Estimates, from a fitted model

Columns: ML-estimated formation enthalpy [eV/atom]; ML-estimated volume per atom V₀ [Å³/atom]; ML-estimated total thermal conductivity [W/(m K)]
FeI3, -0.30 36 1.11
Li3Ga, -0.21 16.4 37.5
TiTe3Se8, -0.29 27 0.78
Na4Gd2TiCl14, -2.21 26 0.91
CrFe2, 0.04 11.6 16.8
Pm-3m HfAl2.01Zn0.99, -0.44 16.7 65
Bi2MoSe2F8, -2.05 17.9 0.73
NdCa2O4, -3.36 14.7 2.59
As10Pb6S21, -0.30 24 0.91
CuCoS2, -0.46 16.1 7.5
Fe4ZrO8, -2.14 11.3 5.1
Lu2FeO4, -3.16 13.1 3.81
GaPd3, -0.51 14.4 38.7
AuLi, -0.48 15.1 90
Co17Pd4, -0.01 11.9 96
LaZn3, -0.36 21 15.7
Hg3I2Cl4, -0.62 32 0.403
indium(III) chloride (InCl3), -1.40 27 1.69
rubidium hexafluorotitanate (Rb2TiF6), -3.44 16.4 1.65
NbAl1.55Cu0.45, -0.47 15.4 29.0
zirconium tetraiodide (ZrI4), -1.01 41 0.75
Li1.44In0.56, -0.25 18.7 34.7
KSn2Br5, -1.13 32 0.498
NiH3, 0.08 5.7 37.3